Learned estimates of DFT results for possibly hypothetical materials (not simulated directly)

Compound & Space group & Case & Method & Remark & Result \\
\hline
PtPdRh & Imm2 & - & ML-r²SCAN & - & plasma frequency 6.72 eV \\
Ga4Ni4Ba3 & Immm & - & ML-r2SCAN+rVV10 & - & plasma frequency 3.07 eV \\
Zr & Fm-3m & dilute La solute & ML-r²SCAN & - & heat of solution from its element 0.71 eV \\
RhBiRaO4 & Pnma & - & ML-r²SCAN & - & bulk modulus 89 GPa \\
V2ZrCaO8 & I-4m2 & nitrogen substitutional on oxygen (N_O), in the growth that favours it most & ML-r2SCAN with HSE06 band edges & further charges may be stable & formation energy with Fermi level in mid gap 3.79 eV \\
P63/mmc Ru(10-10) on P63/mmc BN(0001) & - & - & ML-r2SCAN+rVV10 & this method failed a lab check & work of separation 0.71 J/m² \\
Al3Ir4CsGe & P4/nmm & - & ML-r2SCAN+rVV10 & - & formation energy -0.71 eV/atom \\
Co2B6O12ClBr2N & R3 & - & ML-r2SCAN+U+rVV10 & - & predicted band gap 2.16 eV \\